Properties predicted by machine learning for possibly hypothetical materials

We ran ML-r²SCAN on silver niobate (P2<sub>1</sub>/m, no. 11) and found that its vibrational Helmholtz energy A<sub>vib</sub> at 298 K is 19 meV atom⁻¹.

When GeO<sub>8</sub>Ru<sub>7</sub>Se<sub>8</sub> (Pca2<sub>1</sub>, no. 29) is calculated with ML-r²SCAN, the vibrational Helmholtz energy A<sub>vib</sub> at 298 K is 19 meV atom⁻¹.

When Ag<sub>2</sub>CCdSe<sub>3</sub>Te (Cm, no. 8) is calculated with ML-r²SCAN+rVV10, the vibrational Helmholtz energy A<sub>vib</sub> at 298 K is -44 meV atom⁻¹.

We ran ML-r²SCAN on BaNb<sub>2</sub>O<sub>4</sub> (Pbcm, no. 57) and found that its vibrational Helmholtz energy A<sub>vib</sub> at 298 K is 40 meV atom⁻¹.

When Mg<sub>2</sub>Mn<sub>3</sub>O<sub>8</sub> (C2/m, no. 12) is calculated with ML-r²SCAN, the vibrational Helmholtz energy A<sub>vib</sub> at 298 K is 63 meV atom⁻¹.

We ran ML-r²SCAN on Ca2Si2AsP3 (C2) and found that its vibrational Helmholtz energy A<sub>vib</sub> at 298 K is 6 meV atom⁻¹.

When F<sub>6</sub>KMoRb<sub>2</sub> (Fm-3m, no. 225) is calculated with ML-r²SCAN+U, the vibrational Helmholtz energy A<sub>vib</sub> at 298 K is -26 meV atom⁻¹.

We ran ML-r²SCAN+rVV10 on Ag<sub>3</sub>Se<sub>2</sub>TaTe<sub>2</sub> (Cmm2, no. 35) and found that its vibrational Helmholtz energy A<sub>vib</sub> at 298 K is -56 meV atom⁻¹.

When FeZn<sub>3</sub> (Pm-3m, no. 221) is calculated with ML-r²SCAN, the vibrational Helmholtz energy A<sub>vib</sub> at 298 K is -22 meV atom⁻¹.

When F<sub>6</sub>GaSc (R-3, no. 148) is calculated with ML-r²SCAN+U, the vibrational Helmholtz energy A<sub>vib</sub> at 298 K is 23 meV atom⁻¹.

We ran ML-r²SCAN+U on CsF<sub>5</sub>NiPd (Imma, no. 74) and found that its vibrational Helmholtz energy A<sub>vib</sub> at 298 K is -3 meV atom⁻¹.

We ran ML-r²SCAN+U on lithium cuprate (Immm, no. 71) and found that its vibrational Helmholtz energy A<sub>vib</sub> at 298 K is 54 meV atom⁻¹.

We ran ML-r²SCAN on GeHg<sub>6</sub>O<sub>8</sub> (Fm-3m, no. 225) and found that its vibrational Helmholtz energy A<sub>vib</sub> at 298 K is -6 meV atom⁻¹.

We ran ML-r²SCAN on Ba3Sr4Be9AlSi4 (P-6m2) and found that its vibrational Helmholtz energy A<sub>vib</sub> at 298 K is 8 meV atom⁻¹.

We ran ML-r²SCAN on Cs4YIn2F13 (I41/a) and found that its vibrational Helmholtz energy A<sub>vib</sub> at 298 K is -17 meV atom⁻¹.

We ran ML-r²SCAN on Al<sub>2</sub>NY<sub>6</sub> (Fm-3m, no. 225) and found that its vibrational Helmholtz energy A<sub>vib</sub> at 298 K is -24 meV atom⁻¹.